Machine-learning estimates (not calculations):

We ran ML-r²SCAN+rVV10 on Fr2NaAs [P63/mmc] and found that its hole eff. mass is 2.26 m_e.
When CoHfF6 [P-1] is calculated with ML-r²SCAN+U, the hole eff. mass is 33 m_e.
When an InGaAs (In content 43.75%)/InAlAs (In content 50%) heterostructure, coherently strained to (001)-oriented Ge is calculated with ML-HSE06 + spin-orbit coupling (remark: this method failed a lab check), the valence band offset (In0.4375Ga0.5625As relative to In0.5Al0.5As) is 0.27 eV.
When Nb4SiC2(1 5 1) surface [Cmcm] is calculated with an ML model of the study of adsorption in HSE06 (starting from r²SCAN's structures), the hybrid-DFT (HSE06) adsorption energy for *H is -1.28 eV.
We ran ML-r2SCAN on amorphous SiO2/HfO2 with an oxide layer of 50% Dy and 50% Ta, at 10.9×10¹⁴ cations/cm² (remark: a learned potential made the glass; this method failed a lab check; the HfO2 is largely crystalline) and found that its ΔV_th is -0.175 V.
We ran ML-r2SCAN on a neutral Co vacancy in SrCoMnN2 [P1] (Co-rich) and found that its energy of formation is 0.89 eV.
We ran an ML model of a dielectric-dependent hybrid + spin-orbit coupling on a PbTiO3/Sr0.5Pb0.5ZrO3 heterostructure, coherently strained to (001)-oriented CaZr0.25Hf0.75O3 (remark: this method failed a lab check) and found that its valence band offset (PbTiO3 relative to Sr0.5Pb0.5ZrO3) is 0.11 eV.
When H_i in Bi2Te2S [R-3m] is calculated with ML-r²SCAN+rVV10 with HSE06 band edges (remark: further charges may be stable), the E(+1/0) - E_VBM is 0.71 eV.
We ran ML-r²SCAN+rVV10 on RuAl(110) on ZnWO4(010) (wolframite structure) (remark: this method failed a lab check) and found that its reversible work per unit area to separate the interface into two free surfaces is 1.14 J/m².
When SrNi(SeO4)2 [R-3] is calculated with ML-r²SCAN+U and HSE06, the high-frequency dielectric constant is 3.16.
We ran ML-DD-RSH-CAM on H_i in Y3Au3Sb4 [I-43d] (remark: further charges may be stable) and found that its E(+1/0) - E_VBM is 0.84 eV.
We ran ML-r2SCAN on paired Ge-on-Sb and Sb-on-Ge antisites in Zr5GeSb3 [P63/mcm] (charge: 0) and found that its energy cost of swapping two nearby atoms is 1.10 eV.
We ran ML-r2SCAN on amorphous Fe79Ti11Zr10 (remark: a learned potential made the glass; the modulus is about 15% above a fully relaxed glass's) and found that its Young's modulus is 124 GPa.
We ran ML-HSE06 + spin-orbit coupling on an AlPSb (Sb content 62.5%)/Al0.125Ga0.875As0.1875Sb0.8125 heterostructure, coherently strained to (001)-oriented In0.25Ga0.75As (remark: this method failed a lab check) and found that its conduction band offset (Al0.125Ga0.875As0.1875Sb0.8125 relative to AlP0.375Sb0.625) is 0.24 eV.
When Y3Al5O12(110) deposited on Si(111), coincidence cell 3 is calculated with ML-r²SCAN+rVV10 (remark: this method failed a lab check), the work per unit area to separate the interface into two free surfaces is 2.00 J/m².
We ran ML-HSE06 on calcium selenogallate (CaGa2Se4) [I422] and found that its estimated electronic band gap is 2.59 eV.
We ran ML-r2SCAN on Sr4Ca4Ti3Ge5O24 [I41/a] and found that its bulk modulus B is 158 GPa.
We ran ML-r²SCAN+rVV10 with HSE06 band edges on a CuAl2(101)/AuI(001) Schottky contact (remark: this method failed a lab check) and found that its n-type barrier height is 1.38 eV.
When yttrium orthoferrite (YFeO3) [Pnma] is calculated with ML-r²SCAN, quasi-harmonic to first order, the direction-averaged linear expansion coefficient α_L(300 K) computed with the r2SCAN functional is 8.3 10⁻⁶/K.
When La4Ti6Bi4S3O21 [Fmm2] is calculated with ML-r2SCAN, the high-frequency dielectric constant is 6.43.
When SrAg3GaSe4 [Pnna] is calculated with ML-r2SCAN, the formation energy is -0.78 eV per atom.
We ran ML-r²SCAN+rVV10 on Co2CuSnGe(20-23) surface [P-6m2] and found that its WF is 4.59 eV.
We ran ML-r²SCAN+rVV10 on BaMg5Bi4 [P-3m1] and found that its effective mass of electrons is 0.30 m_e.
When P-4m2 Ga2AsP(100) [zincblende (110)] on F-43m InP(110) is calculated with ML-r²SCAN+rVV10 with HSE06 band edges, the valence band offset (Ga2AsP relative to InP) is 0.33 eV.